Surrogate-model predictions

With ML-r2SCAN+rVV10, we obtain for the orthorhombic SrGd$_{2}$O$_{4}$(100)/hexagonal InGaO$_{3}$(0001) interface a work of separation per unit area of 2.1 J/m². With ML-r2SCAN+rVV10, we obtain for the orthorhombic Ru$_{2}$Si(100)/bcc niobium(110) interface a work of separation per unit area of 5.5 J/m².